Within ML-r2SCAN+rVV10, calcium strontium tin nitride (CaSr2SnN) [P4/mmm, no. 123] is found to have a mean imaginary part of the interband dielectric function from 800 to 2500 nm of 7.1.
Within ML-r²SCAN, intermetallic Ca4Y6Zn3Ni [P4mm, no. 99] is found to have a mean imaginary part of the interband dielectric function from 800 to 2500 nm of 36.3.
intermetallic Al2CrOs [P4/mmm, no. 123] was studied in ML-r²SCAN, where its mean imaginary part of the interband dielectric function from 800 to 2500 nm equals 23.0.
Ca3Hf2Al4In2Cu5 [I-43m, no. 217] was studied in ML-r²SCAN, where its mean imaginary part of the interband dielectric function from 800 to 2500 nm equals 35.6.